Approximate values: calculated results with some random noise added.

According to approximate HSE06, the binding energy (positive if they attract) (F_O(+1) + v_O(0) → F_O–v_O(+1)) for a pair made of a F dopant on an O site and an O vacancy defect in cubic Y2O3 equals 0.0 eV.
Our approximate r²SCAN estimate of the binding energy (positive if they attract) (In_Ga(0) + Mg_Ga(0) → In_Ga–Mg_Ga(0)) for a pair made of an In dopant on a Ga site and a Mg dopant on a Ga site in β-Ga2O3 (C2/m) is 0.01 eV.
In the case of a pair made of a Sn dopant on an In site and a P vacancy defect in zincblende InP, the binding energy (positive if they attract) (Fermi level at the valence band's top) from approximate HSE06 is about -0.75 eV.
Evaluating the binding energy (positive if they attract) (O_C(+1) + v_C(0) → O_C–v_C(+1)) for a pair made of a substitutional O atom and a vacancy in cubic diamond (C) with approximate HSE06 gives about 5.11 eV.
The binding energy (positive if they attract) (Lu_Hf(-1) + Nb_Hf(-1) → Lu_Hf–Nb_Hf(-2)) for a pair made of a Lu dopant on a Hf site and a Nb dopant on a Hf site in monoclinic HfO2 (P21/c), according to approximate HSE06, is about -0.14 eV.
Using approximate HSE06, we find that the binding energy (positive if they attract) (Fermi level at the valence band's top) for a pair made of a Ge dopant on a Ga site and an interstitial F atom in wurtzite GaN (P63mc) (remark: F_i can rearrange into a lower defect) is -0.66 eV.
Going by approximate r²SCAN, the binding energy (positive if they attract) (Ti_Zr(0) + O_i(+1) → Ti_Zr–O_i(+1)) for a pair made of a Ti dopant on a Zr site and an O self-interstitial in m-ZrO2 should be about 0.63 eV.
Here the binding energy (positive if they attract) (C_O(+1) + Mg_Hf(-2) → C_O–Mg_Hf(-1)) for a pair made of a C dopant on an O site and a Mg dopant on a Hf site in ferroelectric orthorhombic HfO2 is given by approximate PBE0 as about 1.41 eV.
The binding energy (positive if they attract) (F_O(+1) + v_Zn(-2) → F_O–v_Zn(-1)) for a pair made of a F dopant on an O site and a Zn vacancy defect in zincite (ZnO), according to approximate r²SCAN, is about 1.40 eV.
The entry for a pair made of a substitutional Ga atom and a substitutional Te atom in diamond cubic Si (Fd-3m) records the approximate HSE06 binding energy (positive if they attract) (Fermi level at the conduction band's bottom) as 1.1 eV.
According to approximate HSE06, the binding energy (positive if they attract) (Fermi level at the valence band's top) for a pair made of a Cl dopant on an O site and a Zn dopant on an Al site in alpha-Al2O3 (R-3c) equals about 0.8 eV.
Entry for a pair made of a Sc dopant on an Al site and a N self-interstitial in wurtzite AlN: approximate HSE06 binding energy (positive if they attract) (Fermi level at the conduction band's bottom) = about 0.87 eV.
Estimated binding energy (positive if they attract) (As_Ga(0) + Be_Ga(-1) → As_Ga–Be_Ga(-1)) for As on Ga's site next to Be on Ga's site in zinc-blende GaAs (F-43m) (approximate HSE06): 0.05 eV.
Approximate HSE06 binding energy (positive if they attract) (C_N(+1) + O_i(+1) → C_N–O_i(+2)) for a pair made of a C dopant on a N site and an interstitial O atom in beta-Si3N4: 2.56 eV.
This section concerns Mg on Al's site next to Mg on Al's site in θ-Al2O3 (C2/m), whose binding energy (positive if they attract) (Mg_Al(0) + Mg_Al(+1) → Mg_Al–Mg_Al(+1)) in approximate HSE06 is 0.24 eV.
If approximate HSE06 is used for a pair made of an Y dopant on a Hf site and an interstitial H atom in HfSiO4 (I41/amd), the resulting binding energy (positive if they attract) (Fermi level at the conduction band's bottom) is about -0.01 eV.
For the binding energy (positive if they attract) (Fermi level at the conduction band's bottom) for a pair made of a W dopant on an In site and a Zr dopant on an In site in bixbyite In2O3 (Ia-3), the approximate HSE06 value is about -0.14 eV.
